A fitted model's guesses for real and hypothetical materials

formula; space group; case; theory; remark; result
Cd2ZnS3; Imm2; Au on Zn's site; an ML model of the study of a defect (r2SCAN, against HSE06's band edges); further charges may be stable; defect formation energy (DFE) with E_F at the center of the band gap, under defect-favoring growth conditions 1.11 eV
AlGeRh3C4; No. 1; -; ML-r2SCAN; -; ΔE_f 0.03 eV atom⁻¹
ZrO2 covered by Lu3Mo; -; -; ML-r2SCAN; "a learned potential made the glass; this method failed a lab check"; metal gate effective work function 3.57 eV
EuRbFr2F6; No. 225; -; ML-r2SCAN; -; electron effective mass m* 25.8 m_0
amorphous Si29.7Sc5.3Ta2.6O39.3N23.1; -; -; ML-r2SCAN; a learned potential made the glass; formation energy per atom (ΔE_f) -2.23 eV atom⁻¹
Au2PtAg3La4Ba6; No. 121; -; ML-r2SCAN; -; predicted electronic band gap 0.00 eV
amorphous Cu64Na36 oxide; -; -; ML-r2SCAN; a learned potential made the glass; total dielectric constant (electronic + ionic) 10.7
In2SbAs(112); No. 122; -; ML-r2SCAN+rVV10; -; γ_surf 0.64 J/m^2